Machine-learning estimates, not calculations

Q: What does estimated r2SCAN+rVV10 give for P-6m2 WC(10-10) on Pa-3 ZnSe2(100) (remark: this method failed a lab check: work of separation)?
A: The work of separation is 1.17 J/m².